Estimated by a model fitted to DFT

When B on Si's site next to Zn on Si's site in β-Si3N4 (P63/m) is calculated with ML-HSE06, the fixed-charge binding energy (q = -3) is -1.05 eV.
We ran ML-HSE06 on a single Sc atom replacing Hf adjacent to the La-on-Si substitution in hafnon, HfSiO4 and found that its binding energy (positive if they attract) (La_Si(-1) + Sc_Hf(-1) → La_Si–Sc_Hf(-2)) is -0.19 eV.
When substitutional tungsten on the boron sublattice beside a silicon atom occupying a boron site in bulk hexagonal BN is calculated with ML-HSE06, the pair binding energy (Si_B(+1) + W_B(+3) → Si_B–W_B(+4)) is -2.28 eV.
When the first-neighbour pair formed by S occupying one O site and Ta on the Zn sublattice in wurtzite ZnO is calculated with ML-estimated HSE06, the binding energy with pair and constituents neutral is -0.01 eV.